amorphous Ge31Nb29Sn24Ag16 oxide was studied in ML-r²SCAN with HSE06's shift (remark: a learned potential made the glass; this method failed a lab check), where its refractive index n at λ = 633 nm equals 2.000.
Within ML-r²SCAN+rVV10, Sr₂Sb₂S [I4/mmm, tetragonal] is found to have a reflectance (λ = 633 nm) of 69.3 %.
Ag₂InHf [Fm3̄m, cubic] was studied in ML-DFT (r2SCAN), where its L* value equals 75.3.
Within ML-DFT (r2SCAN), HfNH [P6/m] is found to have a mdh* of 0.83 mₑ.
Within ML-r²SCAN+rVV10, MgCaBa₈Se₁₀ [P2₁/c, monoclinic] is found to have a band gap pressure coefficient of -47 meV/GPa.
LaSeAl₂ [P4/mmm, tetragonal] was studied in ML-DFT (r2SCAN), where its magnetic moment equals 0.000 μB per atom.
Within ML-r²SCAN+rVV10, PtTaAgS₅ [P1̄, triclinic] is found to have a Debye velocity of 1.86 km s⁻¹.
Within ML-DFT (r2SCAN), Zr₃Cr₂N₆ [I4/mmm, tetragonal] is found to have an absolute value of the spin polarization at EF of 0.9 %.
YBa₃N₃ [Cmcm, orthorhombic] was studied in ML-DFT (r2SCAN), where its F_vib(200 K) equals 10.2 meV atom⁻¹.
Mg2AgAu4 [R-3m] was studied in ML-DFT (r2SCAN), where its bandwidth of hyperbolic dispersion equals 0.000 eV.
TlNaBr₂ [R3̄m, rhombohedral] was studied in ML-r²SCAN+rVV10 shifted to the HSE06 gap, where its 589 nm absorption coefficient due to k-conserving transitions equals 0.0 per μm.
Within ML-DFT (r2SCAN), Mn₄Zr₆NdCa₃O₁₄ [P2₁, monoclinic] (remark: 4f moments left out) is found to have an E(lowest non-FM order) − E(FM) of -113 meV per magnetic atom.
MnSb3O6 [Pbam] was studied in ML-r²SCAN+U+rVV10, where its E(lowest non-FM order) − E(FM) equals -10 meV per magnetic atom.
the LiBr(100)/BeTe(110) heterointerface was studied in ML-r²SCAN+rVV10 with HSE06 band edges, where its conduction band offset Ec(film) − Ec(substrate) equals 1.32 eV.
A Cl dopant on an O site (Cl_{O}) in dicalcium silicate [I4/mmm, tetragonal] (in the growth regime where the defect forms most readily) was studied in ML-r²SCAN with HSE06 band edges (remark: further charges may be stable), where its formation energy at the VBM for charge state +1 equals -0.52 eV.
In2USe3 [P21/m] was studied in ML-r²SCAN+rVV10 shifted to the HSE06 gap, where its birefringence at 589 nm equals 0.52.